At the ML-r2SCAN+rVV10 level, one selenium and one tellurium atom with their lattice sites swapped in orthorhombic SeTe (space group No. 62) (charge: 0) shows an energy to exchange two nearby atoms of 0.11 eV.